Neural-network predictions for known or invented materials (not calculations)

ML-r2SCAN run on Si₄TePtO₁₂ in C2, No. 5 finished: static dielectric constant ε0 = 6.8
ML-r²SCAN and r²SCAN+rVV10 run on rubidium calcium chloride in R3̄c, No. 167 finished: static dielectric constant ε0 = 7.6
ML-r2SCAN run on CdBi₂O₄ in P4₁22, No. 91 finished: static dielectric constant ε0 = 19.8
ML-HSEsol run on dithallium tritelluride in Cc, No. 9 finished: static dielectric constant ε0 = 49.6
ML-r²SCAN+U and HSE06 run on CoHf₂O₅ in P6₃/mmc, No. 194 finished: static dielectric constant ε0 = 18.7
ML-PBE0 run on Na₃Sr₂SbS₆ in Ama2, No. 40 finished: static dielectric constant ε0 = 10.0
ML-r2SCAN run on BaGeV2O8 in C2/m finished: static dielectric constant ε0 = 10.8
ML-r2SCAN run on Ti2ZnSn3Pb6O18 in C2/m finished: static dielectric constant ε0 = 89
ML-r²SCAN and PBEsol+U run on Yb₅Bi₁₀I₂Cl₃O₂₀ in P3m1, No. 156 finished: static dielectric constant ε0 = 26.8
ML-r2SCAN run on Ni3BBrO8 in R-3m finished: static dielectric constant ε0 = 8.2
ML-r2SCAN run on Sr₂CaAl₂As₄ in P1̄, No. 2 finished: static dielectric constant ε0 = 15.8
ML-r²SCAN and r²SCAN+rVV10 run on Cs₄Bi₂S₅ in Cm, No. 8 finished: static dielectric constant ε0 = 10.1
ML-r²SCAN and r²SCAN+rVV10 run on Ce2UH3Br6 in P63/mmc finished: static dielectric constant ε0 = 10.2
ML-r²SCAN+U and HSE06 run on Ni₂Ge₂As₂PF₁₂ in P1̄, No. 2 finished: static dielectric constant ε0 = 6.34
ML-r2SCAN run on Ba₂GaSbO₆ in P1, No. 1 finished: static dielectric constant ε0 = 17.6
ML-HSE06 run on gadolinium molybdate in P2₁3, No. 198 finished: static dielectric constant ε0 = 7.0
ML-r2SCAN run on La₂SnS₅ in P2₁/c, No. 14 finished: static dielectric constant ε0 = 19.2
ML-r²SCAN+U and HSE06 run on MnCr₂SnO₆ in R3, No. 146 finished: static dielectric constant ε0 = 11.8
ML-r2SCAN run on Na4Sc3AlS8 in R-3m finished: static dielectric constant ε0 = 16.3
ML-r2SCAN run on AgScV₂Te₄ in R3m, No. 160 finished: static dielectric constant ε0 = 20.1
ML-r²SCAN+U and HSE06 run on PdVO4 in Cm finished: static dielectric constant ε0 = 19.8
ML-r²SCANh run on NaGe₃P₃ in Pmc2₁, No. 26 finished: static dielectric constant ε0 = 10.5
ML-r²SCAN+U and PBEsol+U run on ferrous titanate in P1̄, No. 2 finished: static dielectric constant ε0 = 24.3
ML-r²SCAN and PBEsol run on MgZrTeO₆ in P3̄1c, No. 163 finished: static dielectric constant ε0 = 15.9
ML-r²SCAN and HSE06 run on SrAg₂CdF₈ in P2₁2₁2₁, No. 19 finished: static dielectric constant ε0 = 7.7
ML-r²SCAN+U and HSE06 run on Sc2TiVO6 in R3 finished: static dielectric constant ε0 = 20.1
ML-HSE06 run on Ni5Mn2O8 in Immm finished: static dielectric constant ε0 = 11.0
ML-r²SCANh run on NaBeB₃O₆ in Pna2₁, No. 33 finished: static dielectric constant ε0 = 4.71
ML-r2SCAN run on Cu₂Se₄O₁₁ in P1̄, No. 2 finished: static dielectric constant ε0 = 8.7
ML-r²SCAN and r²SCAN+rVV10 run on Cr2CdS3O in R3c finished: static dielectric constant ε0 = 13.0
ML-PBEsol+U run on SrCa4O5 in I4/m finished: static dielectric constant ε0 = 17.1
ML-r²SCAN and r²SCAN+rVV10 run on LiBaAgGeS₄ in P3, No. 143 finished: static dielectric constant ε0 = 10.0